Machine-learning estimates, not calculations

crystal  theory  remark  W_sep [J/m2]
CuAu(101) in contact with GaPO4(01−12) (berlinite type)  surrogate r2SCAN+rVV10  this method failed a lab check: a work of adhesion's change between two substrates  0.84
bcc Na(100) grown on orthorhombic Ca2Ge(100)  surrogate r2SCAN+rVV10  this method failed a lab check: work of separation  0.61
Pt(111) on MoO2(100) (tugarinovite structure)  surrogate r2SCAN+rVV10  this method has passed no lab check, and failed one on pairs that react  1.63
rock-salt LaBi(100) grown on hexagonal Co(10-11)  surrogate r2SCAN+rVV10  -  2.12
P4/nmm InBi(001) on R-3m Pt2Te3(0001)  surrogate r2SCAN+rVV10  -  0.36
monoclinic MoO2(10-1) grown on bcc V(110)  surrogate r2SCAN+rVV10  -  4.6
Ir(001) on Ti2N(101) (anti-rutile structure)  surrogate r2SCAN+rVV10  this method has passed no lab check, and failed one on pairs that react  4.6
Ca(111) on N-ended TaN(11−21) (ε-TaN structure)  surrogate r2SCAN+rVV10  this method has passed no lab check, and failed one on pairs that react  2.64
hexagonal Sc2O2S(0001) grown on orthorhombic ScAlN2(100) [wurtzite (11-20)]  surrogate r2SCAN+rVV10  -  1.88
orthorhombic ZrGe2(021) grown on rutile RuO2(100)  surrogate r2SCAN+rVV10  -  2.46
body-centered tetragonal In(001) grown on rhombohedral Ti8C5(01-15)  surrogate r2SCAN+rVV10  -  2.6
C15 ZrW2(110) grown on C15 LuIr2(110)  surrogate r2SCAN+rVV10  -  6.22
La(001) on TiAl-ended Ti3AlC(111) (antiperovskite structure)  surrogate r2SCAN+rVV10  this method has passed no lab check, and failed one on pairs that react  2.53
hexagonal Nb3Se4(11-20) grown on orthorhombic PdSi(101)  surrogate r2SCAN+rVV10  -  0.96
Pmn21 Te2SO7(010) on F-43m GaN(100)  surrogate r2SCAN+rVV10  -  0.72
cubic SrTl(111) grown on B20 PdGa(100)  surrogate r2SCAN+rVV10  -  1.74